* monoclinic Ca2Ta(HPO4)2(PO4)·H2O in C2/c, #15: ML-r²SCAN+U hole effective mass mp* 12 m_0
* ScGa on Si(110): ML-r²SCAN with HSE06 band edges (remark: this method failed a lab check) electron Schottky barrier 0.3 eV
* amorphous SiScYOxNy (Si:Sc:Y = 82:13:5, O:N = 74:26): ML-r2SCAN (remark: a learned potential made the glass) per-atom formation energy -2.5 eV atom⁻¹
* I41/amd YSi2(001) on P4/mmm K2PdCl4(201): ML-r²SCAN+rVV10 (remark: this method failed a lab check) separation work 0.6 J m-2
* tetragonal ThOS (001)/rhombohedral RbHoSe2 (0001) interface: ML-r²SCAN+rVV10 with HSE06 band edges (remark: 4f levels left out) VBO (ThOS relative to RbHoSe2) -2.1 eV
* FrCsGeTe3O12 in C2: ML-r2SCAN effective mass of electrons 0.4 m_0
* monoclinic MgSi(PO4)2 in C2/m, #12: ML-r2SCAN static dielectric constant 8
* hexagonal Ba4CuAsO3 in P63/mmc, #194: ML-r2SCAN heat of formation -2.1 eV atom⁻¹
* cubic InSb (110) on a cubic CsPbF3 (110) substrate: ML-r²SCAN+rVV10 (remark: this method failed a lab check) separation work 0.4 J m-2
* Sr (111) bonded to TiSi-terminated Ti5Si3 (0001): ML-r²SCAN+rVV10 (remark: this method failed a lab check) ideal work of separation (W_sep) 1.7 J m-2
* cubic ZnTe (100)/orthorhombic InGaN2 (010) [wurtzite (10-10)] interface: ML-r²SCAN+rVV10 with HSE06 band edges VBO (ZnTe relative to InGaN2) 0.9 eV
* NaCl-type KH (100) on a half-Heusler DyNiSb (110) substrate: ML-r²SCAN+rVV10 (remark: this method failed a lab check) separation work 0.8 J m-2
* amorphous Sn0.56In0.33Te0.11O1.835: ML-r²SCAN+rVV10 (remark: a learned potential made the glass) energy of formation ΔEf -1.7 eV atom⁻¹
* hexagonal Ba3MgSb2O9 in P63/mmc, #194, samarium dopant on a barium site, in the growth that favours it most: ML-r²SCAN with HSE06 band edges (remark: further charges may be stable) defect formation energy E^f for a mid-gap Fermi level 1.0 eV
* Sr12Ca2LaY6 in R-3m: ML-r2SCAN shear modulus of elasticity 10 GPa
* triclinic C6H7ClS4 in P-1, #2: ML-HSE06 predicted energy band gap 2.6 eV
* tetragonal GeO2 (100) on a hexagonal AlN (11-20) substrate, lattice match 3: ML-r²SCAN+rVV10 (remark: this method failed a lab check) separation work 1.8 J m-2
* monoclinic K3ErSi2O7 in Cm, #8: ML-r2SCAN effective mass of electrons 0.5 m_0
* triclinic Li5TaMo5Se8 in P1, #1: ML-r2SCAN (remark: without LO-TO splitting) highest Γ-point phonon frequency 401 1/cm
* Bi (0001) bonded to WSi2 (101): ML-r²SCAN+rVV10 (remark: this method failed a lab check) ideal work of separation (W_sep) 1.0 J m-2
* AgAu4Ge in Amm2: ML-r2SCAN heat of formation 0.1 eV atom⁻¹
* BaY2CoO5 in Pnma: ML-r²SCAN+U and HSE06 static dielectric constant 19
* amorphous Si0.1Sb0.16Te0.19Se0.55: ML-r²SCAN+rVV10 (remark: a learned potential made the glass) energy of formation ΔEf -0.2 eV atom⁻¹
* Ca2BaTeO6 in P21/c: ML-r2SCAN static dielectric constant 16